Surrogate-model predictions

formula; theory; remark; result
P63/mmc V2AlC (0001)/F-43m InAs (100) interface; ML-predicted r2SCAN+rVV10; this method failed a lab check: work of separation; work of interfacial separation 3.1 J m⁻²
Cmcm MgTi2O5 (001)/P-3m1 Nd2O2Se (0001) interface; ML-predicted r2SCAN+rVV10; -; work of interfacial separation 1.44 J m⁻²
4H SiC (0001)A/R-3m NiBr2 (0001) interface; ML-predicted r2SCAN+rVV10; -; work of interfacial separation 0.39 J m⁻²
Fd-3m TiW (100) [bcc (100)]/Fm-3m ThSe (100) interface; ML-predicted r2SCAN+rVV10; -; work of interfacial separation 2.03 J m⁻²
Pm-3m ThRh3(111) on Fm-3m Fe3Al(100); ML-predicted r2SCAN+rVV10; -; work of interfacial separation 3.82 J m⁻²
Pm-3m YZn (111)/Pm-3m Cu3Au (100) interface; ML-predicted r2SCAN+rVV10; -; work of interfacial separation 3.3 J m⁻²
P6/mmm AlB2(0001) on Im-3m Fe(111); ML-predicted r2SCAN+rVV10; -; work of interfacial separation 4.13 J m⁻²
Fd-3m YNi2 (100)/Pm-3m LuMg (110) interface; ML-predicted r2SCAN+rVV10; -; work of interfacial separation 2.91 J m⁻²
Fddd TiSi2 (010)/P63/mmc Re (0001) interface; ML-predicted r2SCAN+rVV10; -; work of interfacial separation 4.73 J m⁻²
Pm-3m TbZn(111) on Imm2 Cu2SnTe3(010); ML-predicted r2SCAN+rVV10; -; work of interfacial separation 2.47 J m⁻²
Ccce AuSn4 (010)/Pm-3m CuAu3 (100) interface; ML-predicted r2SCAN+rVV10; -; work of interfacial separation 1.88 J m⁻²
Fm-3m ScSe(100) on Im-3m Ta(110); ML-predicted r2SCAN+rVV10; -; work of interfacial separation 2.32 J m⁻²
P63/mmc Tc (10-10)/I-42d CuAlTe2 (110) interface; ML-predicted r2SCAN+rVV10; this method failed a lab check: work of separation; work of interfacial separation 2.11 J m⁻²
P6/mmm TaB2 (10-11)/I4/mcm Hf2Si (101) interface; ML-predicted r2SCAN+rVV10; -; work of interfacial separation 3.11 J m⁻²
P-421c Pd4S (001)/Pnma TcP3 (100) interface; ML-predicted r2SCAN+rVV10; this method failed a lab check: work of separation; work of interfacial separation 3.05 J m⁻²
C2/m Ni3Sn4 (20-1)/R-3m TlBiTe2 (0001) interface; ML-predicted r2SCAN+rVV10; this method failed a lab check: work of separation; work of interfacial separation 0.74 J m⁻²
P-62m Pd2Si (10-10)/I4/mcm Zr2Ni (101) interface; ML-predicted r2SCAN+rVV10; -; work of interfacial separation 3.91 J m⁻²
Fd-3m LaNi2 (111)/Pm-3m YZn (110) interface; ML-predicted r2SCAN+rVV10; -; work of interfacial separation 2.03 J m⁻²
IrSi (011)–Tl (0001) interface; ML-predicted r2SCAN+rVV10; this method has passed no lab check, and failed one on pairs that react; work of separation (WoS) 1.47 J m⁻²
P63/mmc Tc (10-11)/Fm-3m Rb2Se (111) interface; ML-predicted r2SCAN+rVV10; this method failed a lab check: work of separation; work of interfacial separation 0.93 J m⁻²
I4/mcm Ta2B(001) on P4/nmm BiOCl(001); ML-predicted r2SCAN+rVV10; this method failed a lab check: work of separation; work of interfacial separation 0.92 J m⁻²
Pnma SrRuO3 (010)/Pm-3m FeNi3 (100) interface; ML-predicted r2SCAN+rVV10; -; work of interfacial separation 3.49 J m⁻²
Im-3m Li (100)/P63/mmc Re (10-10) interface; ML-predicted r2SCAN+rVV10; -; work of interfacial separation 2.71 J m⁻²
Pm-3m Ni3Ge (111)/P63/mcm Zr5Al3C (0001) interface; ML-predicted r2SCAN+rVV10; -; work of interfacial separation 3.79 J m⁻²